{"compound": "PrN(100) [Fm-3m]/InP(110) [F-43m] heterojunction", "method": "ML-r²SCAN+rVV10 with HSE06 band edges", "remark": "4f levels left out", "conduction offset (film less substrate) [eV]": -0.7}
{"compound": "RbNdSe2(0001) [R-3m]/SrHfO3(001) [Pnma] heterojunction", "method": "ML-r²SCAN+rVV10 with HSE06 band edges", "remark": "4f levels left out", "conduction offset (film less substrate) [eV]": 1.1}
{"compound": "LaOCl(001) [P4/nmm]/InP(100) [F-43m] heterojunction", "method": "ML-r²SCAN+rVV10 with HSE06 band edges", "conduction offset (film less substrate) [eV]": 1.4}
{"compound": "BaH2(001) [Pnma]/Bi4S3(10-14) [R-3m] heterojunction", "method": "ML-r²SCAN+rVV10 with HSE06 band edges", "conduction offset (film less substrate) [eV]": 1.8}